Properties predicted by machine learning for real and hypothetical materials

Calculations on monoclinic CrSb$_{2}$O$_{6}$ (space group No. 15) with ML-r2SCAN+U shifted to the HSE06 gap yield a zero-frequency electronic refractive index of 2.09.
With ML-r2SCAN, we obtain for cubic Ba$_{2}$ZnRuO$_{6}$ (space group No. 225) a reflectance at a wavelength of 550 nm of 30.5 %.
With ML-r2SCAN+U, we obtain for monoclinic Sr$_{5}$Sb$_{4}$MoSe$_{15}$ (space group No. 12) a d(log moment)/d(log volume) of 0.30.
With ML-r2SCAN, we obtain for rhombohedral NaEuS$_{2}$ (space group No. 166) a current spin polarization of 100 %.